Surrogate-model predictions

Q: What does surrogate r2SCAN+rVV10 give for a film of cubic MgS(100) on rhombohedral NaYS$_{2}$(10$\bar{1}$4)?
A: The interface separation energy is 0.45 J/m2.

Task: estimate the surrogate r2SCAN+rVV10 result for a film of cubic LaPb$_{3}$(111) on orthorhombic Sr$_{2}$PdO$_{3}$(001) (remark: this method failed a lab check: work of separation).
Answer: interface separation energy 0.81 J/m2

Task: estimate the surrogate r2SCAN+rVV10 result for a film of bcc Na(100) on MoSi2-type TaNi$_{2}$(001).
Answer: interface separation energy 1.8 J/m2

Q: What does surrogate r2SCAN+rVV10 give for a film of tetragonal WSi$_{2}$(110) on triclinic Bi$_{4}$O$_{7}$(010) (remark: this method failed a lab check: work of separation)?
A: The interface separation energy is 1.15 J/m2.